| Compound | Space group | System | Theory | Valence band maximum below the vacuum level [eV] |
|---|---|---|---|---|
| H14C13N4O8 | P63mc | (11-20) surface, from the bulk band edges | ML-HSE06 | 6.75 |
| Hf₃WN₆ | I2₁2₁2₁ | (011) surface, from the bulk band edges | ML-r2SCAN | 5.64 |
| Ga(IO₃)₃ (gallium iodate) | P6₃ | (202̄1) surface, from the bulk band edges | ML-HSE06 | 8.81 |
| La₂CrO₆ | C2/c | (201̄) surface, from the bulk band edges | ML-r2SCAN | 6.62 |
| AgTaF₆ (silver hexafluorotantalate) | R3̄ | (0001) surface, from the bulk band edges | ML-HSE06 | 8.77 |
| Sc2SnO5 | Pccn | (100) surface, from the bulk band edges | ML-HSE06 | 7.29 |
| Gd₂MgO₄ | Pnma | (100) surface, from the bulk band edges | ML-HSE06 | 5.95 |
| Zn₅TeS₄ | R3m | (112̄0) surface, from the bulk band edges | ML-r²SCAN+rVV10 | 4.91 |
| Ag₂AsO₃F | C2/c | (100) surface, from the bulk band edges | ML-HSE06 | 7.17 |
| La₆IrO₁₂ | R3̄ | (0001) surface, from the bulk band edges | ML-r2SCAN | 5.35 |
| NaGaTi2O6 | Cmcm | (001) surface, from the bulk band edges | ML-r2SCAN | 6.01 |
| SnBiRhS₂O₉ | Fm3̄m | (111) surface, from the bulk band edges | ML-r2SCAN | 5.66 |
| Ac₂SiGeO₇ | Fd3̄m | (211) surface, from the bulk band edges | ML-r2SCAN | 5.52 |
| Sr₃MoO₆ | R3̄ | (101̄1) surface, from the bulk band edges | ML-HSE06 | 5.45 |
| CaAg2HfO4 | P42/nnm | (111) surface, from the bulk band edges | ML-r2SCAN | 4.94 |
| ScOAt | C2/m | (001) surface, from the bulk band edges | ML-r²SCAN+rVV10 | 5.49 |